Fe(110) on BaO-ended BaSnO3(001) (cubic perovskite structure) by ML-r2SCAN+rVV10 with HSE06 band edges => barrier height ΦBn -0.6 eV
olivine-structured beryllium aluminate (100)/antimony(0001) interface by ML-r2SCAN+rVV10 with HSE06 band edges => barrier height ΦBn 5.4 eV
rock salt-structured sodium fluoride (110)/iridium(001) interface by ML-r2SCAN+rVV10 with HSE06 band edges => barrier height ΦBn 4.0 eV
Cu(111) on YF3(001) (β-YF3 structure) by ML-r2SCAN+rVV10 with HSE06 band edges => barrier height ΦBn 4.5 eV
spinel-structured magnesium aluminate (001)/antimony(0001) interface by ML-r2SCAN+rVV10 with HSE06 band edges => barrier height ΦBn 3.8 eV
Ti(0001) on ZnWO4(010) (wolframite structure) by ML-r2SCAN+rVV10 with HSE06 band edges => barrier height ΦBn 0.5 eV
calcite-structured magnesium carbonate (101̄4)/tin(100) interface by ML-r2SCAN+rVV10 with HSE06 band edges => barrier height ΦBn 2.7 eV
Rh(001) on LaInO3(010) (orthorhombic perovskite structure) by ML-r2SCAN+rVV10 with HSE06 band edges => barrier height ΦBn 2.1 eV
Y(0001) on ZnWO4(010) (wolframite structure) by ML-r2SCAN+rVV10 with HSE06 band edges => barrier height ΦBn 0.5 eV
zirconia(110) (polar orthorhombic hafnia type)/tin(100) interface by ML-r2SCAN+rVV10 with HSE06 band edges => barrier height ΦBn 1.9 eV
Mg-terminated cubic perovskite-structured potassium magnesium fluoride (001)/molybdenum(110) interface by ML-r2SCAN+rVV10 with HSE06 band edges => barrier height ΦBn 4.0 eV
Sn(100) on Na2O(111) (antifluorite structure) by ML-r2SCAN+rVV10 with HSE06 band edges => barrier height ΦBn 2.1 eV
Ti-terminated orthorhombic perovskite-structured calcium titanate (010)/platinum(111) interface by ML-r2SCAN+rVV10 with HSE06 band edges => barrier height ΦBn 1.1 eV
cubic perovskite-structured potassium magnesium fluoride (110)/thallium(0001) interface by ML-r2SCAN+rVV10 with HSE06 band edges => barrier height ΦBn 2.9 eV
TiN(001) on CaZrO3(001) (orthorhombic perovskite structure) by ML-r2SCAN+rVV10 with HSE06 band edges => barrier height ΦBn 1.2 eV
rock salt-structured potassium chloride (001)/platinum(111) interface by ML-r2SCAN+rVV10 with HSE06 band edges => barrier height ΦBn 3.7 eV
In(101) on Ga2O3(11−20) (corundum structure) by ML-r2SCAN+rVV10 with HSE06 band edges => barrier height ΦBn 0.3 eV
Cu(111) on CdF2(111) (fluorite structure) by ML-r2SCAN+rVV10 with HSE06 band edges => barrier height ΦBn 0.6 eV
rock salt-structured sodium fluoride (110)/nickel(001) interface by ML-r2SCAN+rVV10 with HSE06 band edges => barrier height ΦBn 3.2 eV
Hf-terminated orthorhombic perovskite-structured strontium hafnate (010)/Cu₃Au(111) interface by ML-r2SCAN+rVV10 with HSE06 band edges => barrier height ΦBn 2.7 eV
Sb(0001) on ZnF2(110) (rutile structure) by ML-r2SCAN+rVV10 with HSE06 band edges => barrier height ΦBn 0.8 eV
rock salt-structured barium oxide (001)/nickel(001) interface by ML-r2SCAN+rVV10 with HSE06 band edges => barrier height ΦBn 1.1 eV
rock salt-structured sodium fluoride (001)/nickel(111) interface by ML-r2SCAN+rVV10 with HSE06 band edges => barrier height ΦBn 4.0 eV
B-type pentoxide-structured tantalum pentoxide (110)/nickel(111) interface by ML-r2SCAN+rVV10 with HSE06 band edges => barrier height ΦBn 1.9 eV
Fe(110) on SnO2(101) (rutile structure) by ML-r2SCAN+rVV10 with HSE06 band edges => barrier height ΦBn -0.2 eV
Sn(100) on Ta3N5(110) (pseudobrookite structure) by ML-r2SCAN+rVV10 with HSE06 band edges => barrier height ΦBn 0.2 eV
andalusite-structured Al₂SiO₅(001)/chromium(110) interface by ML-r2SCAN+rVV10 with HSE06 band edges => barrier height ΦBn 3.2 eV
germanium dioxide (100) (rutile type)/lead(001) interface by ML-r2SCAN+rVV10 with HSE06 band edges => barrier height ΦBn -0.3 eV
zircon-structured zirconium silicate (101)/zirconium(0001) interface by ML-r2SCAN+rVV10 with HSE06 band edges => barrier height ΦBn 1.9 eV
ilmenite-structured zinc metatitanate (0001)/gallium(010) interface by ML-r2SCAN+rVV10 with HSE06 band edges => barrier height ΦBn 1.6 eV
Pb(001) on HfSiO4(101) (zircon structure) by ML-r2SCAN+rVV10 with HSE06 band edges => barrier height ΦBn 3.6 eV
Pt(111) on PbWO4(001) (scheelite structure) by ML-r2SCAN+rVV10 with HSE06 band edges => barrier height ΦBn 2.2 eV